Machine-learning estimates, not calculations

At the ML-predicted r2SCAN+rVV10 level, cubic TiW(110) [bcc (110)] on a tetragonal tantalum dioxide (100) substrate shows a work of interfacial separation of 2.79 J m⁻².